These calculated values have been blurred a little, so none is exact

{"compound": "4H-SiC", "space_group": "P63mc", "system": "interstitial O as a nearest neighbour of the Ge-on-Si substitution", "method": "approximate HSE06", "binding energy (positive if they attract) (Fermi level at the conduction band's bottom) [eV]": -0.08}
{"compound": "HfO2", "space_group": "Pca21", "system": "C_O-V_O complex", "method": "approximate HSE06", "ε(-2/-4) − E_V [eV]": 5.05}